Estimates, from a fitted model

For each compound: ML-estimated a-axis lattice constant [angstroms]; ML-estimated bulk modulus [GPa]; ML-estimated mean atomic volume [Å³]
V0.0305P0.5795Mn0.45Fe1.94O4 (Fd-3m) | 9.1 139 11.11
Li2Ca2Nb3O10 (I4/mmm) | 4.17 113 12.06
Cs4SnSe4 (P-43n) | 12.3 14.0 41.7
KFeAg3C6N6 (P312) | 7.8 21.9 18.77
Ce2Pd2Mg (P4/mbm) | 8.0 63 23.8
NaSr9MnP7O28 (R3c) | 10.8 90 13.44
Na2Rb2TeO5 (P4_2/mnm) | 7.6 49.5 15.99
LaScC (I4/mmm) | 3.80 69 21.9
Nd4Ru2S3O7 (I4_1/amd) | 5.51 120 15.59
Mo0.7526W0.0654Ti0.034B2 (P6/mmm) | 3.21 274 8.60
PtSc2Se4 (Fd-3m) | 10.7 69 23.0
Ti3.65Zr1.35Sn3 (P6_3/mcm) | 7.4 108 19.83
Sr5P12Cu19 (P-62m) | 5.86 90 15.75
LiCdInF6 (P321) | 5.89 60 12.73
Ce3MnGaS7 (P6_3) | 10.2 63 22.4
Rb2NaSc0.9876Mn0.0124F6 (Fm-3m) | 9.3 42.6 15.98
Mn9DyCd2 (P6_3/mmc) | 6.7 90 15.74
Gd2Ga6Ge4Pt (R-3m) | 4.27 86 19.89
Mg2.443Zn1.047Y0.01Sb2 (P-3m1) | 4.46 42.6 24.8
Al2CaH8 (I4_1cd) | 6.28 31.2 10.88
SbAsAl5 (Fd-3m) | 10.1 62 21.8
Tb2FePt4Sb2 (I4/mmm) | 6.7 145 18.98